pretty sure the ML-estimated stiffness coefficient C11 of NbC0.837Au0.093 is 442 GPa
pretty sure the ML-estimated stiffness coefficient C11 of CdNaF3 is 122 GPa
pretty sure the ML-estimated stiffness coefficient C11 of InAlAs2 [F-43m, #216] is 115 GPa